Estimated by a model fitted to DFT

{"formula": "HfO2", "sg": "Pca21", "case": "lutetium substituting for hafnium next to yttrium substituting for hafnium", "xc": "ML-HSE06", "binding energy associated with Lu_Hf(0) + Y_Hf(0) → Lu_Hf–Y_Hf(0) [eV]": 0.72}
{"formula": "zircon-type ZrSiO4", "case": "Lu on the Zr sublattice and substitutional Ge on the Zr site side by side", "xc": "ML-HSE06", "remark": "shallow levels aren't counted", "0/-1 level relative to the VBM [eV]": 0.71}
{"formula": "α-Al2O3", "case": "nearest-neighbour configuration of one C atom in place of a host O atom and an interstitial Li atom", "xc": "surrogate HSE06", "remark": "shallow levels aren't counted", "+4/+3 level, VBM-referenced [eV]": 1.78}
{"formula": "sinoite (Si2N2O)", "case": "K in place of one Si atom beside Ga substituting for Si", "xc": "ML-estimated HSE06", "pair binding energy for a Fermi level at mid-gap [eV]": -0.94}
{"formula": "bulk 2H-WS2", "case": "Y_W-Zr_W complex", "xc": "ML-estimated HSE06", "equilibrium binding energy at the conduction band's bottom [eV]": -1.64}
{"formula": "diamond (C)", "case": "nearest-neighbor pair of a N_i interstitial and a S atom occupying a C site", "xc": "ML-HSE06", "remark": "shallow levels aren't counted", "transition level above valence band (+1/0) [eV]": 3.53}
{"formula": "germanium", "case": "Au_Ge-S_Ge pair", "xc": "ML-predicted HSE06", "remark": "shallow levels aren't counted", "ε(+1/0) − E_V [eV]": 0.19}
{"formula": "zinc-blende AlAs", "case": "interstitial Ru atoms, q = +2", "xc": "ML-predicted r2SCAN", "kinetic barrier to long-range diffusion [eV]": 1.44}
{"formula": "4H-SiC", "case": "defect pair of tin replacing silicon and vanadium replacing silicon", "xc": "ML-estimated HSE06", "remark": "shallow levels aren't counted", "(+1/0) CTL above the VBM [eV]": 1.11}
{"formula": "zinc-blende GaSb", "case": "Zr on the Ga site beside a Zn atom occupying a Ga site", "xc": "ML-estimated HSE06", "binding energy associated with Zn_Ga(-1) + Zr_Ga(+1) → Zn_Ga–Zr_Ga(0) [eV]": 0.24}
{"formula": "β-Ga2O3", "sg": "C2/m", "case": "P_Ga-Li_i complex", "xc": "ML-estimated HSE06", "remark": "shallow levels aren't counted", "+3/+1 level relative to the VBM [eV]": 3.22}
{"formula": "wurtzite GaN", "sg": "P63mc", "case": "W on Ga's site next to a vacancy of Ga", "xc": "ML-HSE06", "remark": "shallow levels aren't counted", "position of the +2/+1 level above the VBM [eV]": 0.61}